{"formula": "Be3U2MgGeSbS10", "sg": "No. 1", "xc": "ML-r2SCAN", "predicted band gap E_g [eV]": 0.43}
{"formula": "Nb3Y2Te5", "sg": "I-43m", "case": "Y vacancy", "xc": "ML-HSE06", "remark": "further charges may be stable", "transition level ε(+1/0) measured from the VBM [eV]": 0.32}
{"formula": "Pt8PdSr3", "sg": "No. 160", "xc": "ML-r2SCAN+rVV10", "predicted band gap E_g [eV]": 0.00}
{"formula": "Na6Mn3(AsO4)4", "sg": "I-43d", "xc": "ML-HSE06, on the structure from r2SCAN+U", "ion-clamped dielectric constant": 2.73}
{"formula": "Ni27Mg8Ge5", "sg": "No. 143", "xc": "ML-HSE06", "predicted band gap E_g [eV]": 0.00}
{"formula": "MoTi4Sb3", "sg": "No. 140", "xc": "ML-r2SCAN", "predicted band gap E_g [eV]": 0.00}
{"formula": "LuDyGe3C3", "sg": "No. 63", "case": "(150) slab", "xc": "ML-r2SCAN", "workfunction [eV]": 3.90}
{"formula": "YBa2Sb3Te8", "sg": "No. 12", "xc": "ML-r2SCAN+rVV10", "static k value": 53.5}
{"formula": "Mo6Ni9Zr9Mg2N22", "sg": "No. 164", "case": "(10-10) slab", "xc": "an ML model of the study of adsorption in HSE06+D4 (starting from r2SCAN's structures)", "HSE06+D4 adsorption energy of chlorine [eV]": -2.42}
{"formula": "Co3Zn3Ca3Ge8", "sg": "No. 63", "xc": "ML-r2SCAN", "ΔE_f [eV per atom]": -0.32}
{"formula": "NaZr3N4", "sg": "C2/m", "case": "neutral N vacancy, N-rich", "xc": "ML-r2SCAN", "defect formation enthalpy ΔH_f [eV]": 3.75}
{"formula": "Be2Ni3Al", "sg": "No. 123", "xc": "ML-r2SCAN", "shear modulus [GPa]": 93}
{"formula": "PtS2", "sg": "No. 62", "case": "point defect F_S", "xc": "ML-HSE06", "remark": "further charges may be stable", "acceptor ionization energy (0/-1) [eV]": 1.24}
{"formula": "Si0.34375Ge0.65625/Si0.25Ge0.75 on Si(110)", "xc": "ML-HSE06 with spin–orbit coupling", "remark": "this method failed a lab check", "valence-band edge of Si0.34375Ge0.65625 above that of Si0.25Ge0.75 [eV]": -0.09}
{"formula": "Cr2Nb2O11", "sg": "No. 18", "xc": "ML-r2SCAN", "ion-clamped dielectric constant": 4.66}
{"formula": "amorphous (Ta2O5)0.82(La2O3)0.18", "xc": "ML-r2SCAN", "remark": "a learned potential made the glass", "zero-frequency dielectric constant": 19.5}